These calculated values have been blurred a little, so none is exact.

For an In–vacancy defect pair (InZn–VZn) in sphalerite zinc selenide, approximate DFT-HSE06 gives the E_bind ((In_{Zn}–Vac_{Zn})⁻¹ from In_{Zn}⁺¹ + Vac_{Zn}⁻², energy cost of separating the pair) as about 0.94 eV.
Our approximate DFT-HSE06 estimate of the E_bind ((As_{Ga}–Te_{As})⁺¹ from As_{Ga}⁰ + Te_{As}⁺¹, energy cost of separating the pair) for an As–Te defect pair (AsGa–TeAs) in zinc blende gallium arsenide is about 0.4 eV.
The entry for a La–Sr defect pair (LaHf–SrHf) in monoclinic hafnium oxide (remark: the host may rearrange around La_Hf–Sr_Hf(-1); the host may rearrange around Sr_Hf(0)) records the approximate PBE0 E_bind ((La_{Hf}–Sr_{Hf})⁻¹ from La_{Hf}⁻¹ + Sr_{Hf}⁰, energy cost of separating the pair) as about 0.4 eV.
In the case of an O–vacancy defect pair (OP–VIn) in zinc blende indium phosphide (remark: O_P–v_In can rearrange into a lower defect; v_In can rearrange into a lower defect), the E_bind ((O_{P}–Vac_{In})⁻² from O_{P}⁺¹ + Vac_{In}⁻³, energy cost of separating the pair) from approximate DFT-r2SCAN is 2.30 eV.
Going by approximate DFT-HSE06, the E_bind ((Vac_{Ga}–Vac_{N})⁺² from Vac_{Ga}⁺¹ + Vac_{N}⁺¹, energy cost of separating the pair) for a vacancy of Ga next to a vacancy of N in wurtzite GaN (P63mc) (remark: a lower state of v_Ga–v_N(+2) may be missing) should be 1.87 eV.
Estimated E_bind (n-type limit, E_F = E_c, energy cost of separating the pair) for a F–vacancy defect pair (FO–VO) in sinoite (disilicon dinitride oxide) (approximate DFT-HSE06): -0.4 eV.
Result for an Al–C defect pair (AlB–CB) in h-boron nitride (P6₃/mmc), approximate DFT-HSE06 level, E_bind (E_F = E_v + E_g/2, energy cost of separating the pair): about 0.29 eV.
Here the E_bind ((Ga_{Hf}–Mg_{Hf})⁻³ from Ga_{Hf}⁻¹ + Mg_{Hf}⁻², energy cost of separating the pair) for Ga on Hf's site next to Mg on Hf's site in HfZrO4 (Pc, an ordered alloy) is given by approximate PBE0 as -0.54 eV.
The approximate PBE0 E_bind ((Al_{Zr}–Ge_{Zr})⁻³ from Al_{Zr}⁻¹ + Ge_{Zr}⁻², energy cost of separating the pair) for an Al–Ge defect pair (AlZr–GeZr) in monoclinic zirconia (P2₁/c) is about 0.33 eV.
